According to ML-HSE06 hybrid DFT, Al1 Cu1 S3 Zn1 (I-42d, tetragonal) has a predicted band-gap energy of 2.94 eV.
According to ML-HSE06 hybrid DFT, Pd3 Sb4 U3 (I-43d, cubic) has a predicted band-gap energy of 0.48 eV.
According to ML-HSE06 hybrid DFT, Al1 C3 Lu2 (P2/m, monoclinic) has a predicted band-gap energy of 0.00 eV.
According to ML-HSE06 hybrid DFT, Cu6 O8 Rh1 (P-1, triclinic) has a predicted band-gap energy of 1.08 eV.
At the ML-DD-r2SCANH with spin-orbit coupling level, Ge2 N2 O1 (P-62m, hexagonal) shows a predicted band-gap energy of 5.44 eV.
At the ML-HSE06 hybrid DFT level, Dy1 K1 O2 (R-3m, rhombohedral) (remark: 4f levels left out) shows a predicted band-gap energy of 5.54 eV.
At the ML-HSE06 hybrid DFT level, ordered Cs1.5K0.5Li2SnTe4 (Pca2_1, orthorhombic) shows a predicted band-gap energy of 1.82 eV.
At the ML-HSE06 hybrid DFT level, Bi2 La4 S9 (Pnma, orthorhombic) shows a predicted band-gap energy of 1.80 eV.
At the ML-HSE06 hybrid DFT level, Ag3 Bi2 Rb3 (P6_222, hexagonal) shows a predicted band-gap energy of 1.34 eV.
According to ML-HSEsol, LiP3H2 (P6122) has a predicted band-gap energy of 2.57 eV.
At the ML-HSE06 hybrid DFT level, As2 F6 Ga1 (P3_121, trigonal) shows a predicted band-gap energy of 3.83 eV.
According to ML-HSE06 hybrid DFT, K2Gd7In7IrO25 (P1) has a predicted band-gap energy of 2.03 eV.
At the ML-HSE06 hybrid DFT level, Ir1 Si1 Sr2 (P2_1/m, monoclinic) shows a predicted band-gap energy of 0.00 eV.
According to ML-HSE06 hybrid DFT, Cr2 Cu1 Ni1 Pt6 S10 (P3m1, trigonal) has a predicted band-gap energy of 0.00 eV.
According to ML-HSE06 hybrid DFT, Ag1 Br1 Cl1 Li1 (P-4m2, tetragonal) has a predicted band-gap energy of 3.55 eV.
According to ML-HSE06 hybrid DFT, Ca1 Cd1 O4 Sr2 (Cmmm, orthorhombic) has a predicted band-gap energy of 3.70 eV.
At the ML-HSE06 hybrid DFT level, Cs2TlAg2H2I5 (P3) shows a predicted band-gap energy of 3.16 eV.
At the ML-HSE06 hybrid DFT level, Al1 Be2 Br8 Ge4 Li1 O8 (P1, triclinic) shows a predicted band-gap energy of 4.49 eV.
According to ML-HSE06 hybrid DFT, Sc5Cu3SiC2O6 (P4/mmm) has a predicted band-gap energy of 0.00 eV.
At the ML-HSE06 hybrid DFT level, ordered BeZn0.5Cd0.5SeS (Pm, monoclinic) shows a predicted band-gap energy of 3.21 eV.
At the ML-HSE06 hybrid DFT level, CaZnNF (I41md) shows a predicted band-gap energy of 2.34 eV.
At the ML-HSE06 hybrid DFT level, Ba1 Ca1 O5 Y2 (I4/mcm, tetragonal) shows a predicted band-gap energy of 4.57 eV.
According to ML-G0W0 with spin-orbit coupling, Ge2 P2 Zn1 (P1, triclinic) has a predicted band-gap energy of 1.09 eV.
At the ML-GW (G₀W₀@r2SCAN) level, Al1 Ba3 F15 Ga2 (P-1, triclinic) shows a predicted band-gap energy of 10.93 eV.
According to ML-GW (G₀W₀@r2SCAN), Ca3 Cd1 O6 Pt1 (R-3c, rhombohedral) has a predicted band-gap energy of 4.29 eV.
According to ML-HSE06 hybrid DFT, As2 Ba1 Ru2 (I4/mmm, tetragonal) has a predicted band-gap energy of 0.00 eV.
According to ML-HSE06 hybrid DFT, Li2NbO2N (C2/c) has a predicted band-gap energy of 2.93 eV.
At the ML-HSE06 hybrid DFT level, F6 H1 Re1 (P-1, triclinic) shows a predicted band-gap energy of 2.82 eV.
According to ML-HSE06 hybrid DFT, Ag3 As3 Ge8 S20 Se2 (P2, monoclinic) has a predicted band-gap energy of 2.35 eV.
According to ML-HSE06 hybrid DFT, As1 In2 Se2 (C2/m, monoclinic) has a predicted band-gap energy of 0.84 eV.
At the ML-HSE06 hybrid DFT level, Li2Si2O5·10H2O (Aea2, orthorhombic) shows a predicted band-gap energy of 6.93 eV.
According to ML-HSE06 hybrid DFT, Br2 F4 Li1 V1 (I4/mmm, tetragonal) has a predicted band-gap energy of 1.18 eV.